Surrogate-model predictions for materials that may not exist.

[ML-r2SCAN+rVV10] Fe(110)/anti-CdI2-type Ta2C(0001) (remark: this method failed a lab check): interface separation energy = 5.36 J/m^2
[ML-r2SCAN with hybrid band edges] amorphous Si0.8Nb0.2O1.8N0.2 on 4H-SiC (remark: a learned potential made the glass; this method failed a lab check): conduction band offset Ec(Si0.8Nb0.2O1.8N0.2) − Ec(4H-SiC) = 1.24 eV
[ML-r2SCAN meta-GGA] monoclinic Cs3ReO5 [No. 4]: incompressibility = 21.6 GPa
[ML-r2SCAN meta-GGA] amorphous SiO2/HfO2 with an oxide layer of 75% Ta and 25% Be (remark: a learned potential made the glass; this method failed a lab check; the HfO2 is largely crystalline): shift in threshold voltage = -0.067 V